Surrogate-model predictions

ML-r2SCAN+rVV10 gives R-3 BiI3(0001) on R-3m Sb2Te3(0001) an interfacial work of separation of 0.26 J/m2. ML-r2SCAN+rVV10 predicts that Ga(010) on a Ti-terminated Ti2SC(0001) substrate (remark: this method has passed no lab check, and failed one on pairs that react) has an interfacial work of separation of 3.45 J/m2. ML-r2SCAN+rVV10 gives Imma Zn2SnO4(001) [spinel (100)] on Pm-3m KMgH3(100) an interfacial work of separation of 0.97 J/m2. ML-r2SCAN+rVV10 predicts that Ti3Se4(10-10) grown on Rb2SnCl6(110) (remark: this method failed a lab check: work of separation) has an interfacial work of separation of 1.2 J/m2.